Rough figures, taken from calculations and perturbed at random.

Within the approximate r2SCAN+rVV10 with HSE06 band edges approximation, the VBO (MoSSe − PtSTe) for PtSTe on MoSSe (remark: this method failed a lab check: barrier for holes) takes the value -0.21 eV.
For the trap level Et − Ev (+1/+2) of the vacancy–scandium complex (V_{O}–Sc_{Hf}) in HfZrO4 (hafnium zirconium oxide) (Pc, chemically ordered alloy), approximate PBE0 yields 0.40 eV.
System: the yttrium–sodium complex (Y_{Sn}–Na_{Sn}) in α-SnO (P4/nmm); functional: approximate HSE06; complex binding energy (energy cost of separating the pair) for neutral defects: about 0.6 eV.
For the vacancy–magnesium complex (V_{Sr}–Mg_{Ti}) in tetragonal SrTiO3 (remark: sensitive to the host's soft mode; the perfect host can distort, which the reference lacks; Mg_Ti–v_Sr(-4) may not be converged), the complex binding energy (energy cost of separating the pair) for Fermi energy at the conduction band edge at the approximate HSE06 level of theory is 0.2 eV.
System: the nitrogen–fluorine complex (N_{O}–F_{O}) in ZnO (zinc oxide); functional: approximate HSE06; complex binding energy (energy cost of separating the pair) for neutral defects: 1.48 eV.
Modelling thallium occupying Ge or Si lattice sites at the interface of Si0.75Ge0.25 on (001)-oriented silicon (at a coverage of 1.69 × 10¹⁴ atoms cm⁻²) (remark: the alloy is an ordered stand-in) with approximate r²SCAN, one finds that the energy at the Si site in the second atomic layer of Si0.75Ge0.25 relative to the main interface site is -0.02 eV.
For the solute-vacancy binding energy (positive when binding is favorable) of migration of the In_{Ti}–V_{Ti} pair in hcp Ti, approximate r²SCAN yields 0.13 eV.
The table lists the approximate HSE06 complex binding energy (energy cost of separating the pair) for Fermi energy at the valence band edge for the carbon–carbon complex (C_{Al}–C_{Al}) in alpha-Al2O3 (R-3c) as about 0.1 eV.
